Properties predicted by machine learning:

With ML-r²SCAN on a learned potential's paths, we obtain for W migration by the vacancy mechanism in W2Ge (space group Cmcm) (path: the easiest) a migration energy of 2.6 eV. Calculations on a Sr_{Ag} center in monoclinic CdAg₂SiSe₂S₂ (space group C2, monoclinic) with ML-hybrid DFT (HSE06) (remark: further charges may be stable) yield a (1+/0) donor level above the valence band of 1.7 eV. Calculations on Br on Te's site in CdBeTe2 (space group Pna21) with an ML model of the study of a defect (r²SCAN+rVV10, against HSE06's band edges, with one trapped carrier's self-interaction removed) (remark: further charges may be stable) yield a defect formation energy E_f (E_F at midgap, most favorable chemical potentials) of 1.1 eV. With ML-DFT (r2SCAN), we obtain for TlSb on amorphous Al2O3 (remark: a learned potential made the glass) a W_sep (unrelaxed) of 0.3 J/m^2. Calculations on a (100)-oriented surface of cubic GaPr₃C (space group Pm-3m, cubic) with ML-RPBE yield a ΔE_NH* (RPBE) of -1.0 eV. With ML-DFT (r2SCAN), we obtain for Ag₃Sb on Si (110) a specific interfacial energy of 0.8 J/m^2. With ML-DFT (r2SCAN), we obtain for amorphous Al37Si23La20Mg20 oxide (remark: a learned potential made the glass) a formation energy of -3.2 eV atom⁻¹. With ML-r²SCAN+rVV10 with HSE06 band edges, we obtain for Pnma LaLuO3(100) on I-42d CuInS2(110), fit 2 an E_v(LaLuO₃) - E_v(CuInS₂) of -1.8 eV. Calculations on a two-layer AlAgCl₄ slab with ML-r²SCAN+rVV10 (remark: this method failed a lab check) yield an ideal work of separation of 0.17 J/m^2. Calculations on a (111)-oriented surface of tetragonal NiLa₂N₂ (space group I4/mmm, tetragonal) with ML-DFT (r2SCAN) yield a work function φ of 2.2 eV. Calculations on the RhBiP₂Se₆ bilayer (space group No. 148) with ML-r²SCAN+rVV10 (remark: this method failed a lab check) yield an ideal work of separation of 0.28 J/m^2. With ML-r²SCAN+rVV10 with HSE06 band edges, we obtain for Cd (0001)/rhombohedral perovskite-structured LaAlO₃ (10−10) an n-type barrier height of 1.5 eV. With ML-DFT (r2SCAN), we obtain for triclinic Na₂Mg₄P₆O₁₈·2H₂O (space group P-1, triclinic) a shear modulus μ of 46 GPa. Calculations on orthorhombic Sn₆Ni (space group Cmcm, orthorhombic) with ML-DFT (r2SCAN) yield an estimated VBM–CBM gap of 0.0 eV. With ML-hybrid DFT (HSE06), we obtain for rhombohedral In₃CuGe₂Se₈ (space group R3m, rhombohedral) an estimated VBM–CBM gap of 0.0 eV. With ML-DFT (r2SCAN), we obtain for monoclinic YInO₃ (space group C2, monoclinic) (remark: without LO-TO splitting) a highest optical phonon frequency at Γ of 603 1/cm. Calculations on cubic AgLaPdGe (space group F-43m, cubic) with ML-DFT (r2SCAN) yield a ΔH_f of -0.5 eV atom⁻¹. With ML-DFT (r2SCAN), we obtain for the (001) surface of Mg2Zn (space group Fddd) a surface energy γ of 0.8 J/m^2. With ML-hybrid DFT (HSE06), we obtain for rhombohedral RbPCl₆ (space group R-3m, rhombohedral) an estimated VBM–CBM gap of 2.6 eV. Calculations on hexagonal Ga₂CaAs₂ (space group P6₃/mmc, hexagonal) with ML-DFT (r2SCAN) yield an estimated VBM–CBM gap of 0.2 eV. With ML-DFT (r2SCAN), we obtain for monoclinic Ca₉As₂S₆ (space group Cc, monoclinic) (remark: without LO-TO splitting) a highest optical phonon frequency at Γ of 305 1/cm. Calculations on a (110)-oriented surface of orthorhombic MgLi₂Br₄ (space group Cmmm, orthorhombic) with ML-r²SCAN+rVV10 yield a surface energy γ of 0.3 J/m^2. With ML-r²SCANh, we obtain for hexagonal Ce₃NaGeS₇ (space group P6₃, hexagonal) a static dielectric constant ε_0 of 15. Calculations on F-43m ScPtSb(100) on P63/mmc LiO(10-10) with ML-r²SCAN+rVV10 (remark: this method failed a lab check) yield a work of separation W_sep of 1.8 J/m^2.